ML estimates:

[ML-r2SCAN with hybrid band edges] Si/Sr2Y2O5 interface (remark: a learned potential made the glass; this method failed a lab check): electron injection barrier = 1.2 eV
[ML-r2SCAN with hybrid band edges] GaP/Al0.9Hf0.1O1.55 interface (remark: a learned potential made the glass; this method failed a lab check): electron injection barrier = 1.8 eV
[ML-r2SCAN with hybrid band edges] SiGe3/Ga0.8Sc0.2O1.09N0.27 interface (remark: a learned potential made the glass; this method failed a lab check): electron injection barrier = 0.5 eV
[ML-r2SCAN with hybrid band edges] 4H-SiC/B0.6Ga0.4O1.5 interface (remark: a learned potential made the glass; this method failed a lab check): electron injection barrier = 1.0 eV
[ML-r2SCAN with hybrid band edges] 4H-SiC/GaTaO4 interface (remark: a learned potential made the glass; this method failed a lab check): electron injection barrier = 0.4 eV
[ML-r2SCAN with hybrid band edges] InAs/Al0.6Ti0.4O1.7 interface (remark: a learned potential made the glass; this method failed a lab check): electron injection barrier = 2.6 eV
[ML-r2SCAN with hybrid band edges] GaN/Ga0.6Si0.4S1.7 interface (remark: a learned potential made the glass; this method failed a lab check): electron injection barrier = 1.7 eV
[ML-r2SCAN with hybrid band edges] GaN/Hf0.9Ba0.1O1.9 interface (remark: a learned potential made the glass; this method failed a lab check): electron injection barrier = 2.0 eV
[ML-r2SCAN with hybrid band edges] ML MoS2/Zr0.6Al0.4O1.1N0.47 interface (remark: a learned potential made the glass; this method failed a lab check): electron injection barrier = 1.6 eV
[ML-r2SCAN with hybrid band edges] 4H-SiC/Zr0.8Mg0.2O1.54N0.17 interface (remark: a learned potential made the glass; this method failed a lab check): electron injection barrier = 0.2 eV
[ML-r2SCAN with hybrid band edges] amorphous Hf0.7Ta0.3O2.15 on SiGe3 (remark: a learned potential made the glass; this method failed a lab check): electron injection barrier = 1.9 eV
[ML-r2SCAN with hybrid band edges] ML MoS2/Zn0.9Ta0.1O0.7N0.3 interface (remark: a learned potential made the glass; this method failed a lab check): electron injection barrier = 0.7 eV
[ML-r2SCAN with hybrid band edges] amorphous Al0.7Ga0.3O1.5 on monolayer WS2 (remark: a learned potential made the glass; this method failed a lab check): electron injection barrier = 1.0 eV
[ML-r2SCAN with hybrid band edges] 4H-SiC/Be0.9Pr0.1O1.05 interface (remark: a learned potential made the glass; this method failed a lab check; 4f levels left out): electron injection barrier = 1.7 eV
[ML-r2SCAN with hybrid band edges] ML WSe2/Sc0.8Mg0.2O1.4 interface (remark: a learned potential made the glass; this method failed a lab check): electron injection barrier = 2.3 eV
[ML-r2SCAN with hybrid band edges] GaN/Ti0.7Hf0.3O2 interface (remark: a learned potential made the glass; this method failed a lab check): electron injection barrier = 0.8 eV
[ML-r2SCAN with hybrid band edges] ML WS2/TiO1.22N0.52 interface (remark: a learned potential made the glass; this method failed a lab check): electron injection barrier = 0.0 eV
[ML-r2SCAN with hybrid band edges] ML WSe2/B0.8Sc0.2O1.5 interface (remark: a learned potential made the glass; this method failed a lab check): electron injection barrier = 2.3 eV
[ML-r2SCAN with hybrid band edges] 4H-SiC/Pr0.6Ti0.4O1.46N0.16 interface (remark: a learned potential made the glass; this method failed a lab check; 4f levels left out): electron injection barrier = -0.1 eV
[ML-r2SCAN with hybrid band edges] GaN/Y0.6Si0.4O1.7 interface (remark: a learned potential made the glass; this method failed a lab check): electron injection barrier = 2.5 eV
[ML-r2SCAN with hybrid band edges] Si/Ti0.8Zr0.2O2 interface (remark: a learned potential made the glass; this method failed a lab check): electron injection barrier = 0.2 eV
[ML-r2SCAN with hybrid band edges] ML MoTe2/Sc0.6Ga0.4O1.5 interface (remark: a learned potential made the glass; this method failed a lab check): electron injection barrier = 1.5 eV
[ML-r2SCAN with hybrid band edges] GaN/GaO1.09N0.27 interface (remark: a learned potential made the glass; this method failed a lab check): electron injection barrier = 0.2 eV
[ML-r2SCAN with hybrid band edges] amorphous Sr0.6B0.4O0.73N0.31 on monolayer MoS2 (remark: a learned potential made the glass; this method failed a lab check): electron injection barrier = 2.9 eV